formula & space group & system & method & result \\
\hline
B$_{6}$C$_{6}$N$_{6}$W & No. 148 & (0001) slab & ML-r2SCAN meta-GGA & r²SCAN adsorption energy of H$_{2}$O -0.5 eV \\
BaCd2ZnTe4 & P-4m2 & (001) surface & ML-RPBE & DFT-RPBE adsorption energy E$_{ads}$ of O 1.5 eV \\